monolayer antimonene on PtTe by ML-r2SCAN+rVV10 → unrelaxed work of separation 0.39 J/m²
Sb(0001)/1L SnSe₂ by ML-r2SCAN+rVV10 → unrelaxed work of separation 0.30 J/m²